Compound & Symmetry & Theory & Remark & Result \\
\hline
bilayer Nb3Te4 & - & ML-r²SCAN+rVV10 & this method failed a lab check & work of separation 0.39 J m-2 \\
(103)-oriented NaTa$_{3}$TiNbN$_{6}$ surface & I4$_{1}$/amd & ML-r2SCAN & - & work function φ 3.2 eV \\
(001)-oriented CaZr$_{12}$In$_{6}$Bi$_{5}$Sb$_{2}$ surface & Pmmm & ML-RPBE & - & energy of nitrogen adsorption with the revised Perdew–Burke–Ernzerhof (RPBE) functional -0.2 eV \\
InP0.8125Sb0.1875/AlAs0.5Sb0.5 on InP(001) & - & ML-HSE06 + SOC & this method failed a lab check & band offset VBM(first layer) − VBM(second layer) 0.1 eV \\